formula, space group, theory, remark, estimated bandgap [eV]
tetragonal TaPSCl₁₂, "I4₁/acd, #142", ML-hybrid DFT (HSE06), -, 3.52
Bi2SeS2, P21/m, ML-GW (G0W0 from r²SCAN), -, 1.44
triclinic TeS₂, "P1, #1", ML-GW (G0W0 from r²SCAN), -, 2.24
Bi2Te2Se, R-3m, ML-hybrid DFT (HSE06), -, 0.70
monoclinic Sm₄Cd₂PdPtO₁₂, "Cm, #8", ML-hybrid DFT (HSE06), 4f levels left out, 2.67
orthorhombic SrLa₂SnN₄, "Cmcm, #63", ML-DD-RSH-CAM with spin-orbit coupling, -, 1.91
tetragonal Ca₄LaBiTe₄, "I4/m, #87", ML-G0W0 with spin-orbit coupling, -, 1.38
orthorhombic InAlCl₄, "Pnna, #52", ML-hybrid DFT (HSE06), -, 4.81
NaCuTiTeSe2, P21/m, ML-hybrid DFT (HSE06), -, 0.16
monoclinic Sc₂PtRu₂, "C2/m, #12", ML-hybrid DFT (HSE06), -, 0.00
orthorhombic CsI, "C222₁, #20", ML-DD-r²SCANH with spin-orbit coupling, -, 6.34
NaCdPO4, Pnma, ML-hybrid DFT (HSE06), -, 4.90
KIn(TeO3)I2, P-1, ML-hybrid DFT (HSE06), -, 3.73
hexagonal Sc₄C₂SSe, "P6̄m2, #187", ML-hybrid DFT (HSE06), -, 0.07
orthorhombic Li₅InTe₃, "Pnma, #62", ML-hybrid DFT (HSE06), -, 1.85
orthorhombic Ho₅Pt₂Te₂, "Cmcm, #63", ML-hybrid DFT (HSE06), 4f levels left out, 0.00
orthorhombic Y₂Zn₂O₅, "Pna2₁, #33", ML-hybrid DFT (HSE06), -, 3.87
rhombohedral Bi₂HgSb₈N₈, "R3̄m, #166", ML-hybrid DFT (HSE06), -, 0.04
triclinic MoCd₇Y₁₅Se, "P1, #1", ML-hybrid DFT (HSE06), -, 0.00
cubic CeCu₄Ga₄Al₄, "Im3̄m, #229", ML-hybrid DFT (HSE06), -, 0.00
AlVAg3AuO6, C2/c, ML-hybrid DFT (HSE06), -, 1.76
orthorhombic ZnSi₂N₃, "Cmc2₁, #36", ML-DD-RSH-CAM with spin-orbit coupling, -, 4.17
orthorhombic SrMgSn₂O₆, "Pmmn, #59", ML-hybrid DFT (HSE06), -, 4.02
monoclinic Tb₂Te₄O₁₁, "C2/c, #15", ML-hybrid DFT (HSE06), 4f levels left out, 4.63
orthorhombic MoWO₄, "Cmmm, #65", ML-hybrid DFT (HSE06), -, 0.15
tetragonal Cu₂InLuTe₄, "I4̄, #82", ML-GW (G0W0 from r²SCAN), -, 1.36
Li4Sc3Ni2RhO12, Cm, ML-hybrid DFT (HSE06), -, 1.94
triclinic C₁₆H₂₀I₂CuN₈O₆, "P1̄, #2", ML-hybrid DFT (HSE06), -, 3.18
AgNFe2O6(O2), P-1, ML-hybrid DFT (HSE06), -, 1.84
K2SrNi(NO2)6, P-1, ML-hybrid DFT (HSE06), -, 3.92
tetragonal RbNa₂CuO₂, "I4mm, #107", ML-hybrid DFT (HSE06), -, 3.18
MgTeS3, R3c, ML-hybrid DFT (HSE06), -, 1.83